Predictions of a model fitted to DFT for real and hypothetical materials (not simulated directly).

With ML-r²SCAN, we obtain for Hf₆FeRu₅ intermetallic (space group #71) a resistivity times mean free path of 26.1 ×10⁻¹⁶ Ω m². With ML-r²SCAN+rVV10, we obtain for InGaSb₂ (112) [zincblende (110)] with a Ca₃BiN (110) overlayer an interface dipole of -2.46 eV. Calculations on the cesium samarium copper selenide CsSm₂CuSe₄ (space group #63) with ML-r²SCAN+rVV10 (remark: 4f levels left out) yield an estimated gap slope with log volume of 1.98 eV. Calculations on LaRhPtSn2 (space group P4/nmm) with ML-r²SCAN yield a transverse sound speed of 1.97 km/s. Calculations on the Hg₀.₃₁₂₅Mg₀.₆₈₇₅S₀.₀₆₂₅Se₀.₉₃₇₅–In₀.₇₅Al₀.₂₅As₀.₉₃₇₅Sb₀.₀₆₂₅ heterointerface, coherently strained to (001)-oriented InP with ML-HSE06 + spin-orbit coupling yield an estimated second layer's gap of 0.76 eV. With ML-r²SCAN, we obtain for SrGeSi₂O₇ (space group #5) (temp. 300 K) a median lifetime (heat carriers) of 6.4 ps. Calculations on MnPt₁₂In₃ intermetallic (space group #123) with ML-r²SCAN yield a states at the Fermi level of 0.81 per eV per atom. With ML-r²SCAN+rVV10, we obtain for CsHC4O4Br6 (space group C2/c) a hydrostatic bulk modulus of 12 GPa.